Values estimated by a neural network (not first-principles results).

ML-DD-r²SCANH run on PrZnPO (F222) (remark: 4f levels left out) finished: DD-r2SCANH minimum direct gap minus fundamental gap = 0.018 eV
ML-HSE06 + SOC run on Hg0.3125Mg0.6875S0.0625Se0.9375/Zn0.4375Cd0.3125Mg0.25Se on MgS0.8125Te0.1875(001) finished: predicted band gap E_g of Zn0.4375Cd0.3125Mg0.25Se = 2.22 eV
ML-r²SCAN shifted to the HSE06 gap run on trigonal BeMgNpO6 (P-31c) finished: refractive index at a wavelength of 589 nm = 2.31
ML-r²SCAN and r²SCAN+rVV10 run on orthorhombic Sr3SnSe4 (Pmn21) finished: α_el = 37.0 Å³ per formula unit
ML-r²SCAN run on monoclinic MnCu2Ni6Pd4 (P2/m) finished: magnetization = 0.690 T
ML-r²SCAN run on monoclinic CrTi5Tc6 (C2/m) finished: bulk modulus B = 219 GPa
ML-r²SCAN+U run on Mo2ReO8 (C2/m) finished: bulk modulus B = 33 GPa
ML-r²SCAN run on TmNbO4 (C2/c) finished: hole polaron effective mass = 6.2 m₀